Task: estimate the ML-DFT (r2SCAN) result for TaV on amorphous Al2O3 (remark: a learned potential made the glass; this method failed a lab check).
Answer: effective work function (EWF) 3.8 eV

Q: What does ML-DFT (r2SCAN) give for Re3Ta on amorphous HfSiO4 (remark: a learned potential made the glass; this method failed a lab check)?
A: The effective work function (EWF) is 4.3 eV.

Task: estimate the ML-DFT (r2SCAN) result for NbRu on amorphous HfO2, interfacial oxygen 4.5 nm⁻² (remark: a learned potential made the glass; this method failed a lab check).
Answer: effective work function (EWF) 4.3 eV

Q: What does ML-DFT (r2SCAN) give for crystalline VN on amorphous Al2O3, interfacial oxygen 2 nm⁻² (remark: a learned potential made the glass; this method failed a lab check)?
A: The effective work function (EWF) is 4.8 eV.

Q: What does ML-DFT (r2SCAN) give for crystalline V3TaN4 on amorphous Al2O3, interfacial oxygen 2 nm⁻² (remark: a learned potential made the glass; this method failed a lab check)?
A: The effective work function (EWF) is 4.3 eV.

Task: estimate the ML-DFT (r2SCAN) result for MoHf on amorphous Al2O3 (remark: a learned potential made the glass; this method failed a lab check).
Answer: effective work function (EWF) 3.7 eV

Task: estimate the ML-DFT (r2SCAN) result for largely disordered Zr3Tc on amorphous ZrO2 (remark: a learned potential made the glass; this method failed a lab check).
Answer: effective work function (EWF) 3.6 eV

Task: estimate the ML-DFT (r2SCAN) result for largely disordered HfY on amorphous ZrO2 (remark: a learned potential made the glass; this method failed a lab check).
Answer: effective work function (EWF) 3.5 eV

Q: What does ML-DFT (r2SCAN) give for crystalline Ti3ZrN4 on amorphous ZrO2, interfacial oxygen 2 nm⁻² (remark: a learned potential made the glass; this method failed a lab check)?
A: The effective work function (EWF) is 3.9 eV.

Q: What does ML-DFT (r2SCAN) give for crystalline Ta3YN4 on amorphous HfO2 (remark: a learned potential made the glass; this method failed a lab check)?
A: The effective work function (EWF) is 3.7 eV.

Q: What does ML-DFT (r2SCAN) give for Au3Ni on amorphous SiO2 (remark: a learned potential made the glass; this method failed a lab check)?
A: The effective work function (EWF) is 4.8 eV.

Task: estimate the ML-DFT (r2SCAN) result for largely disordered ZrY on amorphous Al2O3 (remark: a learned potential made the glass; this method failed a lab check).
Answer: effective work function (EWF) 3.3 eV

Task: estimate the ML-DFT (r2SCAN) result for CoSi on amorphous ZrO2 (remark: a learned potential made the glass; this method failed a lab check).
Answer: effective work function (EWF) 4.1 eV

Q: What does ML-DFT (r2SCAN) give for PtIn on amorphous SiO2 (remark: a learned potential made the glass; this method failed a lab check)?
A: The effective work function (EWF) is 4.0 eV.

Task: estimate the ML-DFT (r2SCAN) result for BaLa on amorphous HfO2 (remark: a learned potential made the glass; this method failed a lab check).
Answer: effective work function (EWF) 3.2 eV

Q: What does ML-DFT (r2SCAN) give for Ni3Y on amorphous HfO2 (remark: a learned potential made the glass; this method failed a lab check)?
A: The effective work function (EWF) is 3.7 eV.